V3Ni2Ga (Fd-3m) by ML-PBEsol → Young's modulus E 203 GPa
LaMoO4F (lanthanum fluoride molybdate) (P2_1/c), (10-1)-oriented surface by ML-r2SCAN → position of filled surface states above the valence band edge 0.224 eV
Ba2ScRh4Ga3 (P-4m2) by ML-r2SCAN → product of resistivity and mean free path 24.9 ×10⁻¹⁶ Ω m²
Ga2BiSbF12 (P1) by ML-r2SCAN → estimated change in band gap per unit volumetric strain -0.90 eV
Cs6NiO4 (Cc) by ML-r2SCAN+U → estimated smallest valence-to-conduction band separation at the same k-point 1.46 eV
Sr2PdAu3Ga4 (P-4m2) by ML-r2SCAN → Debye temperature 193 K
Ba2SnFe3Ge4 (P-4m2) by ML-r2SCAN → optical reflectivity R at 450 nm 47.0 %
Tl2MnBr2Cl2 (Ama2) by ML-r2SCAN+rVV10 → electron effective mass along [001] 0.78 m₀